crystal & symmetry & functional & predicted band gap with spin-orbit coupling [eV] \\
\hline
orthorhombic Hf2SbTe3 & Immm & ML-r2SCAN+rVV10 & 0.0 \\
AgInSnF6 & P42nm & ML-DFT (r2SCAN) & 2.8 \\
Y3AuLa3Sn2 & P-62m & ML-DFT (r2SCAN) & 0.0 \\
monoclinic Cs2CaCe2Se6 & C2/m & ML-hybrid DFT (HSE06) & 1.9 \\
triclinic C5H5NAtBr & P-1 & ML-hybrid DFT (HSE06) & 2.6 \\
La6YIn2 & P63/mmc & ML-DFT (r2SCAN) & 0.0 \\
orthorhombic Ni3Zn2Al8 & Fmmm & ML-DFT (r2SCAN) & 0.0 \\
monoclinic Ba8YW6 & P2_1/m & ML-DFT (r2SCAN) & 0.0 \\